formula  theory  remark  density [g/cm^3]
amorphous Zr95Al5 oxide  ML-r²SCAN+rVV10  a learned potential made the glass  5.4
amorphous Zr60Sr20La20 oxynitride with 43% N  ML-r²SCAN+rVV10  a learned potential made the glass  5.3
amorphous Hf68Al22Ti10 oxide  ML-r²SCAN+rVV10  a learned potential made the glass  7.9
Se-As-Ti glass (30 at.% As and 11 at.% Ti, balance Se)  ML-r²SCAN+rVV10  a learned potential made the glass  4.4
tantalum zirconium silicon oxide glass (Ta₀.₄₅Zr₀.₄₄Si₀.₁₁O₂.₂₂₅)  ML-r²SCAN+rVV10  a learned potential made the glass  6.3
amorphous In69Zn18W7Ga6 oxide  ML-r²SCAN+rVV10  a learned potential made the glass  6.7
amorphous Pb83Fe13Ta4 oxide  ML-r²SCAN+rVV10  a learned potential made the glass  7.9
indium tungsten magnesium oxide glass (In₀.₆₈W₀.₁₉Mg₀.₁₃O₁.₇₂)  ML-r²SCAN+rVV10  a learned potential made the glass  6.7
amorphous Se61As7Sb7Bi25  ML-r²SCAN+rVV10  a learned potential made the glass  5.8
glassy Fe-Co-P (37 at.% Co and 24 at.% P, balance Fe)  ML-DFT-r2SCAN  a learned potential made the glass  7.5
glassy B-Fe-Co-W (32 at.% Fe, 21 at.% Co and 12 at.% W, balance B)  ML-DFT-r2SCAN  a learned potential made the glass  9.5
boron hafnium oxide glass (B₀.₆₃Hf₀.₃₇O₁.₆₈₅)  ML-r²SCAN+rVV10  a learned potential made the glass  5.1
zinc phosphorus tin oxide glass (Zn₀.₅₄P₀.₃Sn₀.₁₆O₁.₆₁)  ML-r²SCAN+rVV10  a learned potential made the glass  4.7
SiBCaAlON glass (24.5 at.% Si, 11.4 at.% B, 3.8 at.% Ca, 2.5 at.% Al, 26 at.% O and 31.8 at.% N)  ML-r²SCAN+rVV10  a learned potential made the glass  2.6
amorphous Sn65Zn19Hf14As2 oxide  ML-r²SCAN+rVV10  a learned potential made the glass  6.9
Ge-S-Se-Ca glass (31 at.% S, 22 at.% Se and 10 at.% Ca, balance Ge)  ML-r²SCAN+rVV10  a learned potential made the glass  3.8